Estimates for ideal, clean interfaces

At the ML-estimated r2SCAN+rVV10 level, Rh (100) on a CrB (111) substrate shows a work of separation of 5.12 J/m².

According to ML-estimated r2SCAN+rVV10, NdSe (100) on a Ba2Bi2O5 (011) substrate (remark: this method failed a lab check: work of separation) has a work of separation of 1.12 J/m².

At the ML-estimated r2SCAN+rVV10 level, LaB6 (111) on a Th (111) substrate shows a work of separation of 2.27 J/m².

At the ML-estimated r2SCAN+rVV10 level, NbRu (101) on a ScPdSb (100) substrate (remark: this method failed a lab check: work of separation) shows a work of separation of 2.52 J/m².

According to ML-estimated r2SCAN+rVV10, PtIn2 (110) on a ThSe2 (100) substrate (remark: this method failed a lab check: work of separation) has a work of separation of 0.71 J/m².

At the ML-estimated r2SCAN+rVV10 level, YSb (100) on a hexagonal MoTe2 (0001) substrate (remark: this method failed a lab check: work of separation) shows a work of separation of 0.38 J/m².

At the ML-estimated r2SCAN+rVV10 level, HgIn (11-20) on a Pt3Si (11-1) substrate shows a work of separation of 2.28 J/m².

At the ML-estimated r2SCAN+rVV10 level, ThSe (100) on a ZrN (100) substrate shows a work of separation of 0.95 J/m².

At the ML-estimated r2SCAN+rVV10 level, Zr5Te4 (110) on a MgIn2S4 (100) substrate (remark: this method failed a lab check: work of separation) shows a work of separation of 0.85 J/m².

At the ML-estimated r2SCAN+rVV10 level, Pd2Si (10-10) on a ZnCl2 (100) substrate (remark: this method failed a lab check: work of separation) shows a work of separation of 0.85 J/m².

At the ML-estimated r2SCAN+rVV10 level, CsPbCl3 (100) on a TlCl (110) substrate shows a work of separation of 0.42 J/m².

At the ML-estimated r2SCAN+rVV10 level, Li (110) on a MnPd (101) substrate shows a work of separation of 2.35 J/m².